Estimates, from a fitted model

Columns: ML-estimated energy gap [eV]; ML-estimated formation enthalpy [eV/atom]; ML-estimated volume per atom [Å³]
Ba2TiO3F2 (No. 129): 3.50 -3.63 16.10
BaIn2SiSe6: 2.36 -1.03 27.9
Cu0.5GePb1.75S3.8Te0.2: 1.49 -0.49 23.9
Ba7H12I2: 3.35 -0.89 21.4
K2Dy2S9P2: 3.09 -1.38 24.9
Mn0.15Fe0.85O2H2: 2.82 -1.24 8.43
lithium strontium germanate: 5.73 -2.54 11.79
MgLi2GeS4: 3.43 -1.22 20.7
Gd0.99Eu0.01H3O3: 5.72 -2.09 8.95
RbTbHgTe3 (No. 63): 1.63 -1.09 35.1
Zr2Sb7NaO14: 3.29 -2.02 16.89
LiFe0.9B0.1O2: 2.27 -2.03 9.51
ZrCu2Te3: 0.40 -0.61 24.6
Mg0.08Zn0.92Sb: 0.67 -0.13 25.0
La2ClHfN3: 2.27 -2.02 17.58
InYS3: 2.13 -1.54 23.7